The (010) surface of LuB2C in Pbam was studied in ML-r2SCAN, where its surface energy equals 2.44 J/m2.
Within ML-r2SCAN, the (332) surface of Cs3MgH5 in I4/mcm is found to have a surface energy of 0.23 J/m2.